# Neural-network predictions for known or invented materials (not calculations)

When HMg2N4Tc (space group #31) is calculated with ML-DFT (r2SCAN), the electron effective mass is 2.76 m_0.

We ran ML-r²SCAN+rVV10 on amorphous Si0.79In0.13B0.08OxNy (N/(N+O) = 0.4) (remark: a learned potential made the glass) and found that its modulus of elasticity in tension is 122 GPa.

We ran ML-hybrid DFT (HSE06) on amorphous S8Te92 (remark: a learned potential made the glass) and found that its predicted band gap excluding tail states is 1.12 eV.

We ran ML-r²SCAN+rVV10 on Cu5La2Pd2Ru (space group #187) and found that its predicted band gap is 0.00 eV.

When I4/mcm Mo5Si3(100) on Fm-3m Li2S(111) is calculated with ML-r²SCAN+rVV10 with HSE06 band edges (remark: this method failed a lab check), the n-type Schottky barrier height is 1.38 eV.

We ran ML-r²SCAN+rVV10 with HSE06 band edges on cubic Sc4C3(110)/pyrochlore La2Zr2O7(110) and found that its VBM of Sc4C3 relative to La2Zr2O7 is 4.20 eV.

We ran ML-DFT (r2SCAN) on a (116)-oriented C2Ca7Ge3 surface (space group #139) and found that its vacuum work function is 2.66 eV.

When vanadium hopping between interstitial positions in S10TlV5 (space group #8) (ion charge: 2, path: the easiest) is calculated with ML-HSE06 on a learned potential's paths, the diffusion energy barrier is 1.06 eV.

When LiZn3Si6 (space group Cmmm) is calculated with ML-DFT (r2SCAN), the B0 is 78 GPa.

When the point defect V(Ni)^{0} in NiS (space group #225) (Ni-rich) is calculated with ML-r²SCAN+rVV10, the formation enthalpy is 1.61 eV.

When monoclinic InNbO4(010)/hexagonal WSe2(0001) is calculated with ML-r²SCAN+rVV10 with HSE06 band edges, the VBM of InNbO4 relative to WSe2 is -2.58 eV.

When β-AlGaO3/β-Al0.25In0.5Ga1.25O3 on β-Al0.75Ga1.25O3(001) is calculated with an ML model of a dielectric-dependent hybrid with spin–orbit coupling (remark: this method failed a lab check), the CBM of β-Al0.25In0.5Ga1.25O3 relative to β-AlGaO3 is -1.23 eV.

When GaRhSi6Y2 (space group #160) is calculated with ML-DFT (r2SCAN), the unscreened plasma frequency is 3.44 eV.

When the point defect Zr(Ti) in HoNaO18Sr4Th3Ti3 (space group #2) (in the growth that favours it most) is calculated with ML-r²SCAN with HSE06 band edges (remark: further charges may be stable), the formation energy with the Fermi level at midgap is 0.01 eV.

We ran an ML model of a learned potential on amorphous Se85Ti15 oxide and found that its density is 3.78 g/cm³.

We ran ML-DD-RSH-CAM on the point defect As(Sb) in AlBaMg2Sb3 (space group #12) (remark: further charges may be stable) and found that its (0/1-) charge transition level above the VBM is 1.31 eV.